Machine-learning estimates, not calculations

At the ML-estimated r²SCAN+rVV10 level, monoclinic Hf2Te(001) on a tetragonal BaTe2(100) substrate (remark: this method failed a lab check: work of separation) shows an interface separation energy of 1.02 J m⁻².
At the ML-estimated r²SCAN+rVV10 level, the Ga(010)/OsB2(210) interface (remark: this method has passed no lab check, and failed one on pairs that react) shows a work of interfacial separation per unit area of 2.44 J m⁻².
According to ML-estimated r²SCAN+rVV10, Pnma LaYO3(001) on Pnma PbBi2S4(001) has an interface separation energy of 0.77 J m⁻².
According to ML-estimated r²SCAN+rVV10, cubic Pd3Sn(100) on a cubic GaP(110) substrate (remark: this method failed a lab check: work of separation) has an interface separation energy of 2.49 J m⁻².
According to ML-estimated r²SCAN+rVV10, cubic ZrRh3(110) on a rhombohedral perovskite LaCuO3(11-20) substrate has an interface separation energy of 3.95 J m⁻².
At the ML-estimated r²SCAN+rVV10 level, cubic Ca(111) on a CsCl-type ErMg(111) substrate shows an interface separation energy of 1.46 J m⁻².
At the ML-estimated r²SCAN+rVV10 level, Pm-3m VIr3(110) on P-3m1 HfSe2(0001) (remark: this method failed a lab check: work of separation) shows an interface separation energy of 1.42 J m⁻².
At the ML-estimated r²SCAN+rVV10 level, MgCu2-type ZrW2(111) on a cubic InSb(111)A substrate (remark: this method failed a lab check: work of separation) shows an interface separation energy of 3.21 J m⁻².
At the ML-estimated r²SCAN+rVV10 level, Im-3m K(100) on C2/m Hf2Te(001) shows an interface separation energy of 0.47 J m⁻².
According to ML-estimated r²SCAN+rVV10, hexagonal LaGa2(10-12) on a cubic ZnSe(110) substrate (remark: this method failed a lab check: work of separation) has an interface separation energy of 1.14 J m⁻².
At the ML-estimated r²SCAN+rVV10 level, face-centered cubic Al(110) on a hexagonal NbN(10-12) substrate shows an interface separation energy of 3.56 J m⁻².
According to ML-estimated r²SCAN+rVV10, hexagonal Sc5Ge3(10-10) on a rhombohedral La2GeI2(0001) substrate (remark: this method failed a lab check: work of separation) has an interface separation energy of 0.75 J m⁻².
According to ML-estimated r²SCAN+rVV10, cubic LuS(100) on a cubic ErSb(100) substrate has an interface separation energy of 1.08 J m⁻².
At the ML-estimated r²SCAN+rVV10 level, orthorhombic Ti3B4(001) on a cubic TmMg(110) substrate shows an interface separation energy of 2.58 J m⁻².
According to ML-estimated r²SCAN+rVV10, B2 LiTl(111) on a tetragonal Zr2Si(101) substrate has an interface separation energy of 2.05 J m⁻².
According to ML-estimated r²SCAN+rVV10, pyrite-type PdSb2(110) on a CsCl-type YAg(110) substrate has an interface separation energy of 2.57 J m⁻².